Estimates from a network trained on simulations for real and hypothetical materials

According to ML-r2SCAN+rVV10, a-SnO2-Lu2O3-Ga2O3-In2O3 (14.4 mol% Lu2O3, 9.8 mol% Ga2O3 and 6.5 mol% In2O3, balance SnO2) (remark: a learned potential made the glass) has a formation energy per atom (E_form) of -2.2 eV atom⁻¹.
At the ML-r2SCAN+rVV10 level, CuAu(101) on TaB(101) (CrB structure) (remark: this method failed a lab check) shows a work of interfacial separation per unit area of 3.2 J/m^2.
At the ML-r2SCAN level, BaHf2Zr12C6O3 (#189) shows a formation enthalpy of -1.3 eV atom⁻¹.
According to ML-r2SCAN, a neutral Ru vacancy in TiRuIn (F-43m) (Ru-rich) has an energy of formation of 0.9 eV.